Estimates for ideal, clean interfaces

## film of Ti3Al(0001) [P63/mmc] on Nb(100) [Im-3m]
ML-estimated r²SCAN+rVV10 results
work of separation: 3.91 J m-2

## film of MgF2(101) [P42/mnm] on NbBO4(110) [I41/amd]
ML-estimated r²SCAN+rVV10 results
work of separation: 1.45 J m-2

## film of Ni3Sn4(100) [C2/m] on BaS3(001) [P-421m]
ML-estimated r²SCAN+rVV10 results
remark: this method failed a lab check: work of separation
work of separation: 1.51 J m-2

## I4/mmm SrGa4(112) on Fm-3m Pd(100)
ML-estimated r²SCAN+rVV10 results
work of separation: 3.53 J m-2

## film of YPt3(110) [Pm-3m] on InGaAs2(112) [P-4m2] [zincblende (110)]
ML-estimated r²SCAN+rVV10 results
remark: this method failed a lab check: work of separation
work of separation: 3.04 J m-2

## film of GeO2(10-10) [P3121] on SiO2(10-10) [P3221]
ML-estimated r²SCAN+rVV10 results
work of separation: 4.73 J m-2

## Cmcm HfSi2(001) on I4/mmm ZrH2(101)
ML-estimated r²SCAN+rVV10 results
work of separation: 2.22 J m-2

## I41/amd YSi2(001) on P-3m1 CaZn2As2(10-11)
ML-estimated r²SCAN+rVV10 results
remark: this method failed a lab check: work of separation
work of separation: 0.89 J m-2

## film of Cu2CdSnTe4(101) [I-42m] on ZrS2(0001) [P-3m1]
ML-estimated r²SCAN+rVV10 results
work of separation: 0.25 J m-2

## film of TiRu(100) [Pm-3m] on Ni3S2(21-31) [R32]
ML-estimated r²SCAN+rVV10 results
work of separation: 3.75 J m-2

## film of ZrIr3(110) [Pm-3m] on CuAu(001) [P4/mmm]
ML-estimated r²SCAN+rVV10 results
work of separation: 4.64 J m-2

## Fm-3m Ag(111) on Pna21 CdP2(100)
ML-estimated r²SCAN+rVV10 results
remark: this method failed a lab check: work of separation
work of separation: 1.11 J m-2